The numbers that follow are not calculations or measurements: all are machine-learned estimates of what the specified method would give. Some random noise has been added.

The estimated hybrid DFT (HSE06) result for the E_bind (neutral pair from neutral constituents, > 0 is attractive) of Cu on Ge's site next to Ga on Si's site in zinc-blende SiGe (F-43m, an ordered alloy) is about 0.2 eV.
The short answer is that the estimated hybrid DFT (HSE06) interstitial trapping energy (energy before capture minus energy after, neutral charge states throughout) for a cluster of three N substituted next to a vacancy in diamond cubic elemental silicon after capturing one Li atom in an interstitial position is 1.9 eV.
Within estimated hybrid DFT (HSE06), the vacancy-dopant cluster binding energy (amount by which the neutral cluster lies below all its isolated neutral parts) for a complex of one vacancy and three C and one Bi on adjoining lattice sites in diamond-cubic Ge (Fd-3m) comes to about 2.28 eV.
Result for As on Si's site next to interstitial F in zinc-blende SiGe (F-43m, an ordered alloy), estimated hybrid DFT (HSE06) level, binding energy (positive if they attract) (between neutral defects): 1.84 eV.
The estimated hybrid DFT (HSE06) data give the binding energy (positive if they attract) (between neutral defects) for Ca on Ge's site next to interstitial Pd in diamond-cubic Ge (Fd-3m) as 1.9 eV.
Method: estimated hybrid DFT (HSE06); property: binding energy (positive if they attract) (between neutral defects); structure: In replacing Si complexed with Na replacing Si in zinc-blende SiGe (#216, an ordered alloy); value: about 0.72 eV.
Entry for the complex formed by a substitutional C atom and Pd at an interstitial site in Ge: estimated hybrid DFT (HSE06) binding energy (positive if they attract) (between neutral defects) = 0.2 eV.
The estimated hybrid DFT (HSE06) prediction for the binding energy (positive if they attract) (between neutral defects) of the Al_Ge-Zn_i associate in zinc-blende GeSi (F-43m, an ordered alloy) is 1.7 eV.
The estimated hybrid DFT (HSE06) binding energy E_b for neutral defects (> 0 is attractive) for Fe_Ge–Ba_Ge in diamond-cubic germanium is 1.6 eV.
When a single S3ZnV defect in diamond-cubic Ge (Fd-3m) (remark: all defects neutral) is treated with estimated hybrid DFT (HSE06), the total binding energy is 7.4 eV.
Within the estimated hybrid DFT (HSE06) approximation, the binding energy Eb (positive if bound) for neutral pair from neutral constituents for a defect pair of a Zn-on-Si substitution and a Pd-on-Si substitution in zinc blende Si0.5Ge0.5 (an ordered alloy) takes the value 0.5 eV.
The estimated hybrid DFT (HSE06) pairing energy (neutral defects, isolated defects minus complex) for the complex formed by substitutional iron and substitutional niobium (Fe_Si–Nb_Si) in Si is 2.51 eV.
